Formula, Space group, Functional, Compression modulus [GPa]
C8H12O3, Pmm2, ML-r2SCAN, 11.0